Surrogate-model predictions for possibly hypothetical materials (not calculations)

With ML-HSE06, we obtain for PbNpF6 (Fm-3m) an estimated energy gap of 4.25 eV.
Calculations on Zn3CuNi7Ir3Pt4 (Pc) with ML-r²SCAN yield a plasma frequency of 3.40 eV.
With ML-r2SCAN+rVV10, we obtain for Mg2In2Ga2S7O (P-6m2) (at 300 K) a lattice thermal conductivity without isotope scattering of 9.3 W/m-K.
With ML-r2SCAN+rVV10 with HSE06 band edges, we obtain for Cmcm Nb2B3(111) on P-3m1 SrMg2Sb2(0001) (remark: this method failed a lab check) an n-type SBH of 0.54 eV.